Predictions of a model fitted to DFT.

Within ML-r2SCAN, Ga1 Ge1 (P-3m1, No. 164) is found to have a mean linear CTE at 300 K of 8.8 ppm/°C.

Within ML-r2SCAN, quasi-harmonic to first order, Na1 S2 Sb4 (Cmcm, No. 63) is found to have a r²SCAN orientation-averaged coefficient of linear thermal expansion at 300 K of 22.5 ppm/°C.

Within ML-r2SCAN, In1 Pt1 Si1 (P-1, No. 2) is found to have a mean linear CTE at 300 K of 10.8 ppm/°C.

Within ML-r2SCAN, TcAg3 (Pmmn) is found to have a mean linear CTE at 300 K of 16.7 ppm/°C.

In1 Ir4 Mg12 Mn3 (P21/m, No. 11) was studied in ML-r2SCAN, quasi-harmonic to first order, where its r²SCAN orientation-averaged coefficient of linear thermal expansion at 300 K equals 13.5 ppm/°C.

Within ML-r2SCAN, Fe1 Si1 Tc1 (P3m1, No. 156) is found to have a mean linear CTE at 300 K of 7.8 ppm/°C.

Cu1 Ga1 Ge1 P3 (Pmna, No. 53) was studied in ML-r2SCAN+rVV10, quasi-harmonic to first order, where its r²SCAN orientation-averaged coefficient of linear thermal expansion at 300 K equals 6.6 ppm/°C.

Within ML-r2SCAN, Cu8Ge3 (C2/m) is found to have a mean linear CTE at 300 K of 19.7 ppm/°C.